{"formula": "Mg₃VGe₃AsO₁₂", "sg": "P-3, no. 147", "xc": "ML-r2SCAN+U", "shear modulus [GPa]": 73}
{"formula": "Ba3In6Sn6Te14", "sg": "Pmma", "xc": "ML-r2SCAN+rVV10", "shear modulus [GPa]": 18.9}
{"formula": "CaAu₈Ga₂", "sg": "C2/m, no. 12", "xc": "ML-r2SCAN", "shear modulus [GPa]": 18.2}
{"formula": "Nb2AuIn", "sg": "I4/mmm", "xc": "ML-r2SCAN", "shear modulus [GPa]": 48.8}
{"formula": "Rb₂KAg₃P₂", "sg": "Cm, no. 8", "xc": "ML-r2SCAN+rVV10", "shear modulus [GPa]": 12.3}
{"formula": "Sr2MgCrO6", "sg": "I4/m", "xc": "ML-r2SCAN", "shear modulus [GPa]": 75}
{"formula": "Y₄CNSe₂", "sg": "P2/m, no. 10", "xc": "ML-r2SCAN", "shear modulus [GPa]": 76}
{"formula": "RbNaW₂Te₄", "sg": "P6₃/mmc, no. 194", "xc": "ML-r2SCAN+U", "shear modulus [GPa]": 23.6}